Approximate values: calculated results with some random noise added.

Within approximate r2SCAN+rVV10 with HSE06 band edges, the valence band discontinuity ΔE_v (positive if higher in WTeS) for Mo0.25W0.75Te2 on WTeS (remark: this method failed a lab check: barrier for holes) comes to about -0.7 eV.
With exchange and correlation described by approximate r2SCAN+rVV10 with HSE06 band edges, the valence band discontinuity ΔE_v (positive if higher in Mo₀.₅W₀.₅S₂) for a bilayer with WSTe on top of MoₓW₁₋ₓS₂ (x = 0.5) (remark: this method failed a lab check: barrier for holes) is -1.36 eV.
When YOI on Mo0.25W0.75Se2 (remark: this method failed a lab check: barrier for holes) is treated with approximate r2SCAN+rVV10 with HSE06 band edges, the valence band discontinuity ΔE_v (positive if higher in Mo₀.₂₅W₀.₇₅Se₂) is about 2.2 eV.
In this work, the valence band discontinuity ΔE_v (positive if higher in MoTe₂) for MoSi2N4 on MoTe2 (remark: this method failed a lab check: barrier for holes) at the approximate r2SCAN+rVV10 with HSE06 band edges level is about 1.36 eV.
The table lists the approximate r2SCAN+rVV10 with HSE06 band edges valence band discontinuity ΔE_v (positive if higher in PtS₂) for a bilayer with WSTe on top of PtS₂ (remark: unreliable, as it has next to no gap; this method failed a lab check: barrier for holes) as about -2.22 eV.
Approximate r2SCAN+rVV10 with HSE06 band edges | a bilayer with PtS₂ on top of MoSi₂N₄ (remark: this method failed a lab check: barrier for holes) | valence band discontinuity ΔE_v (positive if higher in MoSi₂N₄) | about 0.89 eV
Our approximate r2SCAN+rVV10 with HSE06 band edges estimate of the valence band discontinuity ΔE_v (positive if higher in In₂Se₃-oct) for a bilayer with PtSSe on top of In2Se3-oct (remark: this method failed a lab check: barrier for holes) is -0.52 eV.
Checked the approximate r2SCAN+rVV10 with HSE06 band edges valence band discontinuity ΔE_v (positive if higher in WSeTe) for a bilayer with WTe₂ on top of WSeTe (remark: this method failed a lab check: barrier for holes) and got about -0.05 eV.
Method: approximate r2SCAN+rVV10 with HSE06 band edges; property: valence band discontinuity ΔE_v (positive if higher in Mo₀.₇₅W₀.₂₅S₂); structure: ZrNI on Mo0.75W0.25S2 (remark: this method failed a lab check: barrier for holes); value: -0.8 eV.
Result for a bilayer with GeBi₂Te₄ on top of HfSe₂ (remark: this method failed a lab check: barrier for holes), approximate r2SCAN+rVV10 with HSE06 band edges level, valence band discontinuity ΔE_v (positive if higher in HfSe₂): about -0.76 eV.
The approximate r2SCAN+rVV10 with HSE06 band edges prediction for the valence band discontinuity ΔE_v (positive if higher in phosphorene) of a bilayer with BiTeCl on top of phosphorene (remark: unreliable, as it has next to no gap; this method failed a lab check: barrier for holes) is about 1.65 eV.
Next is LaOBr on SnS2 (remark: this method failed a lab check: barrier for holes), where approximate r2SCAN+rVV10 with HSE06 band edges puts the valence band discontinuity ΔE_v (positive if higher in SnS₂) at 0.42 eV.
